Task: estimate the ML-HSE06 with spin-orbit coupling where it matters result for Ba2SiSe4 (P21/c).
Answer: effective mass of electrons 0.93 m0

Task: estimate the ML-DFT-r2SCAN result for AuZn3 (P-4m2).
Answer: average linear thermal expansivity at T = 300 K 20.2 10⁻⁶/K

Q: What does ML-DFT-r2SCAN give for the a-SiO2/a-HfO2 interface with ScO_x interlayer (Sc dose 10.9×10¹⁴ cm⁻²) (remark: a learned potential made the glass; this method failed a lab check; the HfO2 is largely crystalline)?
A: The ΔVT is -0.118 V.

Task: estimate the ML-DFT-r2SCAN result for Ti3Ag2O7 (Cm) (remark: without LO-TO splitting).
Answer: top zone-centre optical mode 826 1/cm